{"compound": "B2 C2 Mg1", "space_group": "Cmce", "system": "point defect Hf_Mg", "method": "ML-r²SCAN with HSE06 band edges", "remark": "further charges may be stable", "transition level below conduction band (+1/0) [eV]": 0.4}
{"compound": "Rb2H2I3F", "space_group": "Fmm2", "method": "ML-r²SCAN+rVV10", "density [g/cm³]": 3.7}
{"compound": "Ca2AlVO6", "space_group": "Cmc21", "method": "ML-DFT (r2SCAN)", "electron polaron binding [meV]": 398}
{"compound": "Fe1 N2 Pd1 Ti2 Zr4", "space_group": "I4/mmm", "method": "ML-DFT (r2SCAN)", "reflectance (633 nm) [%]": 52}
{"compound": "Ba1 Fe1 O4 Si1", "space_group": "Pnma", "method": "ML-r²SCAN+U and HSE06", "birefringence": 0.03}
{"compound": "Ni1 Pd1 Rh1 Ti1", "space_group": "Pmmm", "method": "ML-DFT (r2SCAN)", "density [g/cm³]": 10}
{"compound": "Co2ZnGe2", "space_group": "C2/m", "method": "ML-DFT (r2SCAN)", "reflectance (650 nm) [%]": 48}
{"compound": "S1 Te1 Zr1", "space_group": "P3m1", "method": "ML-optB86b-vdW", "volume [Å³ per atom]": 27}